formula; symmetry; theory; result
GaLiMo₂O₈; P321; ML-DFT-r2SCAN; vibrational free energy (100 K) 70.9 meV/atom
Ga₁₆Sc₆Sn₃Tl₃; P4̄2₁m; ML-DFT-r2SCAN; cohesive energy with spin-orbit coupling 3.27 eV/atom
Ga₁₀Ir₅MnTa₄; Fdd2; ML-DFT-r2SCAN; resistivity times mean free path along best axis 28.5 ×10⁻¹⁶ Ω m²
NbTcY; P6₃/mmc; ML-DFT-r2SCAN; density 7.74 g/cm³